Surrogate-model predictions

| Compound | Symmetry | System | Functional | Result |
|---|---|---|---|---|
| 2H-MoS2 | P63/mmc | complex of a single Nb atom replacing Mo and one Cr atom in an interstitial position at nearest-neighbour separation | estimated HSE06 | neutral binding energy 1.9 eV |
| hafnon (HfSiO4) | - | nearest-neighbor pair of a Te atom occupying an O site and Re replacing a Si atom | ML-HSE06 | binding energy of the complex formed via Re_Si(+3) + Te_O(+4) → Re_Si–Te_O(+7) -2.43 eV |
| zinc-blende InP | - | As_P substitution paired with P replacing an In atom | ML-HSE06 | binding energy (positive if they attract) (As_P(0) + P_In(+2) → As_P–P_In(+2)) 0.18 eV |
| wurtzite AlN | - | manganese substituting for aluminum next to the aluminum vacancy | ML-HSE06 | binding energy (positive if they attract) (Mn_Al(+1) + v_Al(+1) → Mn_Al–v_Al(+2)) 0.38 eV |
| α-quartz SiO2 | - | Mg on Si's site next to Sr on Si's site | ML-predicted HSE06 | binding energy (positive if they attract) (Mg_Si(-1) + Sr_Si(0) → Mg_Si–Sr_Si(-1)) 3.23 eV |
| rutile SnO2 | - | S occupying one O site and substitutional C on the Sn site side by side | surrogate HSE06 | binding energy at E_F = the conduction band's bottom 1.54 eV |
| wurtzite GaN | - | As-on-Ga substitution next to one Be atom in an interstitial position | estimated HSE06 | charge-conserving binding energy for As_Ga(+2) + Be_i(+2) → As_Ga–Be_i(+4) -1.85 eV |
| α-Al2O3 | - | Ca on Al's site next to Nb on Al's site | ML-HSE06 | reaction energy gain for Ca_Al(-1) + Nb_Al(+2) → Ca_Al–Nb_Al(+1) 1.13 eV |
| zinc-blende ZnSe | F-43m | substitutional Sc on the Zn site directly beside W on the Zn sublattice | ML-HSE06 | binding energy associated with Sc_Zn(+1) + W_Zn(+1) → Sc_Zn–W_Zn(+2) -0.18 eV |
| diamond cubic Si | Fd-3m | complex of sodium at a silicon site and a nitrogen atom at an interstitial site | ML-predicted HSE06 | binding energy (positive if they attract) (Na_Si(0) + N_i(+1) → Na_Si–N_i(+1)) 1.6 eV |
| alpha-quartz GeO2 | P3121 | first-neighbour pair formed by Y at a site normally held by Ge and one Mg atom in place of a host Ge atom | ML-HSE06 | fixed-charge binding energy (q = -1) 1.59 eV |
| 3C-SiC | F-43m | P substituting for Si and a single Ni atom replacing Si on neighbouring sites | ML-HSE06 | pair binding energy at total charge 0 0.5 eV |
| β-Si3N4 | - | Cd on Si's site next to interstitial O | ML-predicted HSE06 | complex binding energy, Cd_Si(0) + O_i(0) → Cd_Si–O_i(0) 0.94 eV |
| zinc-blende GaAs | - | first-neighbour pair formed by a single Ti atom replacing Ga and substitutional In on the Ga site | surrogate HSE06 | equilibrium binding energy at the valence band's top 0.02 eV |
| germanium | - | S_Ge substitutional defect adjacent to Ag at a site normally held by Ge | surrogate HSE06 | E_B (neutral) 2.09 eV |
| HfO2 | Pca21 | nearest-neighbour configuration of Ti at a site normally held by Hf and Ta substituting for Hf | surrogate HSE06 | energy gain upon Ta_Hf(-2) + Ti_Hf(-2) → Ta_Hf–Ti_Hf(-4) -0.21 eV |